Machine-learning estimates, not calculations

ML-r²SCAN+rVV10 predicts that orthorhombic Ga(111) on a tetragonal CoPt(100) substrate has an ideal work of separation (W<sub>sep</sub>) of 3.78 J m⁻².
ML-r²SCAN+rVV10 gives Fm-3m Ni(110) on Pm-3n Nb3Pt(111) an ideal work of separation (W<sub>sep</sub>) of 4.53 J m⁻².
ML-r²SCAN+rVV10 predicts that cubic Nb(110) on a tetragonal FeNi(001) substrate has an ideal work of separation (W<sub>sep</sub>) of 4.3 J m⁻².
ML-r²SCAN+rVV10 gives P63/mmc Ru(10-10) on Cmcm ScSi(010) an ideal work of separation (W<sub>sep</sub>) of 3.8 J m⁻².
ML-r²SCAN+rVV10 gives hexagonal TiSe(10-10) on a tetragonal CuInSe<sub>2</sub>(110) substrate (remark: this method failed a lab check: work of separation) an ideal work of separation (W<sub>sep</sub>) of 0.75 J m⁻².
ML-r²SCAN+rVV10 gives cubic SrMg(100) on a cubic Rb<sub>2</sub>Se(111) substrate (remark: this method failed a lab check: work of separation) an ideal work of separation (W<sub>sep</sub>) of 0.55 J m⁻².
ML-r²SCAN+rVV10 gives tetragonal Ta<sub>2</sub>Ni(101) on an orthorhombic Pd<sub>3</sub>B(110) substrate an ideal work of separation (W<sub>sep</sub>) of 4.53 J m⁻².
ML-r²SCAN+rVV10 gives hexagonal AlB<sub>2</sub>(0001) on an orthorhombic AlInN<sub>2</sub>(100) [wurtzite (11-20)] substrate (remark: this method failed a lab check: work of separation) an ideal work of separation (W<sub>sep</sub>) of 2.49 J m⁻².
ML-r²SCAN+rVV10 gives tetragonal ZnGeAs<sub>2</sub>(110) on an orthorhombic Sr<sub>2</sub>Sn(001) substrate an ideal work of separation (W<sub>sep</sub>) of 1.28 J m⁻².
ML-r²SCAN+rVV10 predicts that F-43m ZnS(110) on Fm-3m Mg2Sn(111) has an ideal work of separation (W<sub>sep</sub>) of 0.51 J m⁻².
ML-r²SCAN+rVV10 gives cubic SrTl(110) on a hexagonal Tb(0001) substrate an ideal work of separation (W<sub>sep</sub>) of 1.62 J m⁻².
ML-r²SCAN+rVV10 gives tetragonal Pr<sub>2</sub>O<sub>2</sub>Te(101) on a cubic AlSb(110) substrate an ideal work of separation (W<sub>sep</sub>) of 0.48 J m⁻².
ML-r²SCAN+rVV10 predicts that orthorhombic Zn<sub>2</sub>PN<sub>3</sub>(100) on a trigonal GaPO<sub>4</sub>(10-10) substrate has an ideal work of separation (W<sub>sep</sub>) of 0.66 J m⁻².
ML-r²SCAN+rVV10 predicts that monoclinic Nb<sub>2</sub>O<sub>5</sub>(100) on a rhombohedral RhF<sub>3</sub>(01-12) substrate has an ideal work of separation (W<sub>sep</sub>) of 1.36 J m⁻².
ML-r²SCAN+rVV10 gives tetragonal VNi<sub>3</sub>(101) on a cubic FeRh(100) substrate an ideal work of separation (W<sub>sep</sub>) of 4.91 J m⁻².
ML-r²SCAN+rVV10 gives hexagonal Hf<sub>3</sub>Al<sub>3</sub>C<sub>5</sub>(0001) on a cubic ZrRu(100) substrate an ideal work of separation (W<sub>sep</sub>) of 4.41 J m⁻².
ML-r²SCAN+rVV10 gives C2/c BiO2(100) on Pnma CaTiO3(100) an ideal work of separation (W<sub>sep</sub>) of 0.56 J m⁻².
ML-r²SCAN+rVV10 gives Al(111) on a Ti-terminated 211 MAX-structured Ti<sub>2</sub>AlN(0001) substrate (remark: this method has passed no lab check, and failed one on pairs that react) a separation work of 3.99 J m⁻².
ML-r²SCAN+rVV10 predicts that Bi(0001) on a TiSi<sub>2</sub>(111) (C49 type) substrate (remark: this method has passed no lab check, and failed one on pairs that react) has a separation work of 0.68 J m⁻².
ML-r²SCAN+rVV10 gives Ti(0001) on a SiC(10−10) (4H type) substrate (remark: this method failed its lab check) a separation work of 4.33 J m⁻².
ML-r²SCAN+rVV10 predicts that tetragonal CuAu(101) on a cubic NbN(100) substrate has an ideal work of separation (W<sub>sep</sub>) of 1.89 J m⁻².
ML-r²SCAN+rVV10 predicts that cubic InTe(110) on a cubic ThGe(100) substrate has an ideal work of separation (W<sub>sep</sub>) of 1.15 J m⁻².
ML-r²SCAN+rVV10 predicts that tetragonal TaNi<sub>2</sub>(112) on an orthorhombic NiSb<sub>2</sub>(010) substrate has an ideal work of separation (W<sub>sep</sub>) of 2.95 J m⁻².
ML-r²SCAN+rVV10 gives rhombohedral PtCoO<sub>2</sub>(01-12) on a tetragonal AgLaOS(001) substrate (remark: this method failed a lab check: work of separation) an ideal work of separation (W<sub>sep</sub>) of 1.13 J m⁻².
ML-r²SCAN+rVV10 predicts that hexagonal WN(0001) on a cubic Ni<sub>3</sub>Si(100) substrate has an ideal work of separation (W<sub>sep</sub>) of 6.38 J m⁻².
ML-r²SCAN+rVV10 gives cubic TiRu(100) on an orthorhombic RuAl<sub>2</sub>(001) substrate (remark: this method failed a lab check: work of separation) an ideal work of separation (W<sub>sep</sub>) of 3.9 J m⁻².
ML-r²SCAN+rVV10 gives cubic NaCl(100) on a cubic RuS<sub>2</sub>(100) substrate an ideal work of separation (W<sub>sep</sub>) of 0.6 J m⁻².
ML-r²SCAN+rVV10 predicts that hexagonal V<sub>2</sub>AlC(0001) on a cubic Co(100) substrate has an ideal work of separation (W<sub>sep</sub>) of 5.66 J m⁻².
ML-r²SCAN+rVV10 predicts that cubic SrPd<sub>2</sub>(111) on a cubic BaNbO<sub>3</sub>(100) substrate has an ideal work of separation (W<sub>sep</sub>) of 1.42 J m⁻².
ML-r²SCAN+rVV10 predicts that Cd(0001) on Na2O(111) (antifluorite structure) (remark: this method failed a lab check: a work of adhesion's change between two substrates) has a separation work of 0.49 J m⁻².
ML-r²SCAN+rVV10 predicts that CuZn(110) on a rock salt-structured LiCl(110) substrate (remark: this method failed a lab check: a work of adhesion's change between two substrates) has a separation work of 0.41 J m⁻².
ML-r²SCAN+rVV10 gives cubic ErMg(110) on an orthorhombic NiSi(001) substrate an ideal work of separation (W<sub>sep</sub>) of 3.23 J m⁻².